Surrogate-model predictions

Fe (110) on Nb₂O₅ (110)
functional: ML-r2SCAN+rVV10
remark: this method failed a lab check: a work of adhesion's change between two substrates
work of separation: 1.6 J/m²

orthorhombic Sr₃GeO (100) with a hexagonal YSi₂ (112̄0) overlayer
functional: ML-r2SCAN+rVV10
remark: this method failed a lab check: work of separation
work of separation: 0.9 J/m²

CsCl-type YAg (110) with a hexagonal LaGa₂ (101̄2) overlayer
functional: ML-r2SCAN+rVV10
work of separation: 2.1 J/m²

hexagonal Dy (101̄0) with a hexagonal Mg (0001) overlayer
functional: ML-r2SCAN+rVV10
work of separation: 1.5 J/m²